Compound	Functional	Remark	Young's modulus E [GPa]
amorphous W56Y27N17 (at.%)	ML-r²SCAN	a learned potential made the glass; the modulus is about 15% above a fully relaxed glass's	127
amorphous Si91Mg9 oxide	ML-r²SCAN+rVV10	a learned potential made the glass	71
amorphous Co73Y17B10 (at.%)	ML-r²SCAN	a learned potential made the glass; the modulus is about 15% above a fully relaxed glass's	106
amorphous (SnO2)0.75(Al2O3)0.169(In2O3)0.081	ML-r²SCAN+rVV10	a learned potential made the glass	137
amorphous Bi2O3–Lu2O3 (79 mol% Bi2O3, 21 mol% Lu2O3)	ML-r²SCAN+rVV10	a learned potential made the glass	47.2
amorphous Zn50Si32Sn18 oxide	ML-r²SCAN+rVV10	a learned potential made the glass	90
amorphous Ge24As11Se65 (at.%)	ML-r²SCAN+rVV10	a learned potential made the glass	14.8
amorphous (WO3)0.738(GeO2)0.193(Ta2O5)0.07	ML-r²SCAN+rVV10	a learned potential made the glass	42.0
amorphous Ca74Mg21Pd5	ML-r²SCAN	a learned potential made the glass; the modulus is about 15% above a fully relaxed glass's	19.5
amorphous Si0.91Ca0.09O1.39N0.35	ML-r²SCAN+rVV10	a learned potential made the glass	94
amorphous Ni63Y37 oxynitride with 48% N	ML-r²SCAN+rVV10	a learned potential made the glass	105
amorphous Pb55Nb45 oxide	ML-r²SCAN+rVV10	a learned potential made the glass	39.8